* PbInNb₁₂Si₄C₆(0001) (P6̄): ML-r²SCAN γ_surf 1.64 J m⁻²
* NaInO2 (I-42d), (110) surface: ML-r2SCAN+rVV10 γ_surf 1.11 J m⁻²
* Nb₃Se₄S₂(010) (C2/m): ML-r2SCAN+rVV10 γ_surf 0.45 J m⁻²
* Ga₂TlCsBr₈(0001) (R3̄): ML-r2SCAN+rVV10 γ_surf 0.13 J m⁻²
* Ba₂Sb₂O₇(210) (Pnma): ML-r2SCAN+rVV10 γ_surf 1.14 J m⁻²
* AlInSb₂(112̄0) (R3m): ML-r2SCAN+rVV10 γ_surf 0.62 J m⁻²
* Co₂MnMoB₂(001) (P2₁/m): ML-r²SCAN γ_surf 3.01 J m⁻²
* SnTa₁₇Se₆S₃(112̄3) (R3̄m): ML-r2SCAN+rVV10 γ_surf 1.00 J m⁻²
* Ca5Ga2 (Ibam), (101) surface: ML-r²SCAN γ_surf 0.68 J m⁻²
* Ti2NS2 (P-3m1), (10-13) surface: ML-r²SCAN γ_surf 0.41 J m⁻²
* C₂₃H₂₈N₂O₅(101̄) (C2): ML-r²SCAN γ_surf 0.08 J m⁻²
* W₂HgSe₂S₂(101̄1) (P6₃/mmc): ML-r2SCAN+rVV10 γ_surf 1.01 J m⁻²
* ReGa₁₆Sn₇N₂₄(010) (Pm): ML-r²SCAN γ_surf 1.22 J m⁻²
* SnZnP₂(120) (Pna2₁): ML-r2SCAN+rVV10 γ_surf 0.90 J m⁻²
* Rh₄KSb₁₂(310) (Im3̄): ML-r²SCAN γ_surf 0.79 J m⁻²
* Cu₂SrP₂(103) (I4/mmm): ML-r²SCAN γ_surf 0.54 J m⁻²